Machine-learning estimates, not calculations

α-Al2O3 in No. 167, O_i-Mn_i associate / surrogate hybrid DFT (HSE06) / pair binding energy (neutral defects, energy released on pairing): 3.23 eV
monoclinic ZrO2 in P21/c, F on O's site next to interstitial C / ML-estimated hybrid DFT (HSE06) / pair binding energy ((F_O–C_i) (q = -3) formed from F_O (q = 0) + C_i (q = -2) + e⁻, energy released on pairing): 0.76 eV
4H-SiC, Nb_Si-F_C associate / ML-hybrid DFT (HSE06) (remark: shallow levels aren't counted) / trap level E_t − E_v (0/-1): 2.56 eV
m-HfO2, Na_Hf-In_Hf associate / ML-hybrid DFT (HSE06) / pair binding energy ((In_Hf–Na_Hf) (q = +1) formed from In_Hf (q = 0) + Na_Hf (q = +1), energy released on pairing): 0.63 eV
bixbyite In2O3, F_O-Ca_In associate / ML-estimated hybrid DFT (HSE06) / pair binding energy (neutral defects, energy released on pairing): 2.72 eV
beta-Si3N4 in P63/m, Ca on Si's site next to interstitial Mn / ML-estimated hybrid DFT (HSE06) (remark: shallow levels aren't counted) / trap level E_t − E_v (0/-1): 2.81 eV
wurtzite AlN in P63mc, Hf on Al's site next to La on Al's site / ML-predicted hybrid DFT (HSE06) / pair binding energy (E_F at midgap, energy released on pairing): 0.13 eV
wurtzite GaN in P63mc, In on Ga's site next to Na on Ga's site / ML-predicted hybrid DFT (HSE06) (remark: shallow levels aren't counted) / trap depth E_c − E_t (0/-1): 2.58 eV
orthorhombic YF3 in No. 62, migration of the N interstitial, orthorhombic, q=-1 / surrogate hybrid DFT (HSE06) / migration barrier: 0.88 eV
c-Si, N_i-Zn_Si associate / estimated hybrid DFT (HSE06) (remark: shallow levels aren't counted) / trap level E_t − E_v (+1/0): 0.28 eV
2H-MoS2, Ti_Mo-Sc_Mo associate / ML-estimated hybrid DFT (HSE06) / pair binding energy (E_F at the CBM, energy released on pairing): -1.46 eV
cubic Pt in No. 225, migration of the F interstitial, fcc / estimated DFT (r2SCAN) / migration barrier: 0.97 eV
C in Fd-3m, Al on C's site next to interstitial Fe / surrogate hybrid DFT (HSE06) / pair binding energy ((Al_C–Fe_i) (q = -1) formed from Al_C (q = -1) + Fe_i (q = 0), energy released on pairing): 0.76 eV
Ge-I, Mn_i-Te_Ge associate / estimated hybrid DFT (HSE06) / pair binding energy ((Te_Ge–Mn_i) (q = +3) formed from Te_Ge (q = +2) + Mn_i (q = +1), energy released on pairing): -0.34 eV
beta-Ga2O3, P_Ga-Hf_Ga associate / ML-hybrid DFT (HSE06) / pair binding energy ((Hf_Ga–P_Ga) (q = +3) formed from Hf_Ga (q = +1) + P_Ga (q = +2), energy released on pairing): -0.54 eV
zinc-blende AlAs in F-43m, Te on As's site next to interstitial Ni / ML-predicted hybrid DFT (HSE06) / pair binding energy ((Te_As–Ni_i) (q = +1) formed from Te_As (q = +1) + Ni_i (q = 0), energy released on pairing): 0.09 eV
orthorhombic Si2N2O in No. 36, Na_i-Li_Si associate / ML-hybrid DFT (HSE06) (remark: shallow levels aren't counted) / trap level E_t − E_v (+1/0): 0.46 eV
zinc blende GaAs in No. 216, Vac_Ga-Fe_Ga associate / ML-estimated hybrid DFT (HSE06) / pair binding energy ((Fe_Ga–Vac_Ga) (q = -1) formed from Fe_Ga (q = 0) + Vac_Ga (q = -1), energy released on pairing): 0.21 eV
α-quartz SiO2 in No. 154, Li_i-As_Si associate / ML-estimated hybrid DFT (HSE06) / pair binding energy ((As_Si–Li_i) (q = 0) formed from As_Si (q = -1) + Li_i (q = +1), energy released on pairing): 1.79 eV
C-type Y2O3, Fe_Y-B_Y associate / estimated hybrid DFT (HSE06) / pair binding energy (E_F at midgap, energy released on pairing): 0.49 eV